Machine-learning estimates, not calculations

When Pm-3n Mo3Si(110) on P4/mmm PdHg(101) is calculated with estimated r2SCAN+rVV10, the work of separation (WoS) is 3.06 J m-2.
When BeS(110) on a Ba$_2$ZrS$_4$(001) substrate is calculated with estimated r2SCAN+rVV10, the work of separation (WoS) is 0.71 J m-2.
We ran estimated r2SCAN+rVV10 on Be(0001)/SnO$_2$(100) (remark: this method failed a lab check: a work of adhesion's change between two substrates) and found that its interfacial cleavage energy is 3.05 J m-2.
When P63/mmc Pt2B(0001) on F-43m InP(110) is calculated with estimated r2SCAN+rVV10 (remark: this method failed a lab check: work of separation), the work of separation (WoS) is 2.25 J m-2.
We ran estimated r2SCAN+rVV10 on Sc(0001)/YPO$_4$(100) (remark: this method failed a lab check: a work of adhesion's change between two substrates) and found that its interfacial cleavage energy is 1.46 J m-2.
When Ti$_2$O$_3$(11$\bar{2}$0) on a CaTe(100) substrate is calculated with estimated r2SCAN+rVV10 (remark: this method failed a lab check: work of separation), the work of separation (WoS) is 1.06 J m-2.
When HfGe$_2$(010) on a CuMnAs(100) substrate is calculated with estimated r2SCAN+rVV10, the work of separation (WoS) is 2.4 J m-2.
We ran estimated r2SCAN+rVV10 on P4/mmm TaRu(111) on I-42d MgSiAs2(001) (remark: this method failed a lab check: work of separation) and found that its work of separation (WoS) is 3.53 J m-2.
When LaMg$_3$(111) on a LiPb(10$\bar{1}$1) substrate is calculated with estimated r2SCAN+rVV10, the work of separation (WoS) is 1.64 J m-2.
We ran estimated r2SCAN+rVV10 on Ta$_2$Si(101) on a Th$_2$N$_2$Te(102) substrate (remark: this method failed a lab check: work of separation) and found that its work of separation (WoS) is 1.67 J m-2.
When Ni(001)/MgAl$_2$O$_4$(001) is calculated with estimated r2SCAN+rVV10 (remark: this method failed a lab check: a work of adhesion's change between two substrates), the interfacial cleavage energy is 1.2 J m-2.
When MoSi$_2$(001) on a NaCl(100) substrate is calculated with estimated r2SCAN+rVV10 (remark: this method failed a lab check: work of separation), the work of separation (WoS) is 0.36 J m-2.
We ran estimated r2SCAN+rVV10 on Ir$_3$Ge$_7$(110) on an YPo(100) substrate and found that its work of separation (WoS) is 1.74 J m-2.
We ran estimated r2SCAN+rVV10 on MgSb$_2$O$_6$(100) on a NaBr(100) substrate and found that its work of separation (WoS) is 0.36 J m-2.
When NbGa$_3$(001) on a LaTaO$_4$(100) substrate is calculated with estimated r2SCAN+rVV10 (remark: this method failed a lab check: work of separation), the work of separation (WoS) is 1.03 J m-2.
When SnNb$_2$O$_6$(100) on a KAgO(101) substrate is calculated with estimated r2SCAN+rVV10, the work of separation (WoS) is 0.87 J m-2.
We ran estimated r2SCAN+rVV10 on LiPd(10$\bar{1}$1) on a Mg(0001) substrate and found that its work of separation (WoS) is 2.1 J m-2.
When NbB$_2$(0001) on a PdCoO$_2$(01$\bar{1}$2) substrate is calculated with estimated r2SCAN+rVV10, the work of separation (WoS) is 3.98 J m-2.
When I41md NbAs(001) on P63/mmc Cd(10-11) is calculated with estimated r2SCAN+rVV10, the work of separation (WoS) is 2.9 J m-2.
We ran estimated r2SCAN+rVV10 on Lu(0001) on a NdN(100) substrate (remark: this method failed a lab check: work of separation) and found that its work of separation (WoS) is 1.97 J m-2.
We ran estimated r2SCAN+rVV10 on LaNi$_2$(100) on a TmIn$_3$(100) substrate and found that its work of separation (WoS) is 2.54 J m-2.
We ran estimated r2SCAN+rVV10 on AuZn(111) on a CoGa$_3$(111) substrate and found that its work of separation (WoS) is 2.2 J m-2.
We ran estimated r2SCAN+rVV10 on Ta$_2$C(0001) on a BaCO$_3$(001) substrate (remark: this method failed a lab check: work of separation) and found that its work of separation (WoS) is 0.54 J m-2.
We ran estimated r2SCAN+rVV10 on Nb$_3$Pt(110) on an ErMg(100) substrate and found that its work of separation (WoS) is 3.71 J m-2.
We ran estimated r2SCAN+rVV10 on PrH$_2$(111) on a Ti$_2$N(111) substrate and found that its work of separation (WoS) is 2.03 J m-2.
When FeNi$_3$(110) on a NbPd$_3$(112) substrate is calculated with estimated r2SCAN+rVV10, the work of separation (WoS) is 4.26 J m-2.
We ran estimated r2SCAN+rVV10 on Y(0001)/BaF$_2$(110) (remark: this method failed a lab check: a work of adhesion's change between two substrates) and found that its interfacial cleavage energy is 0.83 J m-2.
We ran estimated r2SCAN+rVV10 on Ta$_2$Ni(101) on a SrCN$_2$(11$\bar{2}$0) substrate (remark: this method failed a lab check: work of separation) and found that its work of separation (WoS) is 1.28 J m-2.
We ran estimated r2SCAN+rVV10 on Ir(110) on an Au(111) substrate and found that its work of separation (WoS) is 3.25 J m-2.
We ran estimated r2SCAN+rVV10 on Pm-3m TaIr3(100) on R-3m NaTmS2(10-14) (remark: this method failed a lab check: work of separation) and found that its work of separation (WoS) is 2.33 J m-2.
When P-6m2 ZrTe(10-11) on P4/mmm FePd(101) is calculated with estimated r2SCAN+rVV10, the work of separation (WoS) is 2.68 J m-2.
We ran estimated r2SCAN+rVV10 on TiSi(110) on a Co$_2$Si(001) substrate and found that its work of separation (WoS) is 4.22 J m-2.